A fitted model's guesses for possibly hypothetical materials.

According to ML-r2SCAN on a learned potential's paths, Os vacancy hopping in hexagonal close-packed osmium (path: the easiest) has a migration energy of 2.56 eV.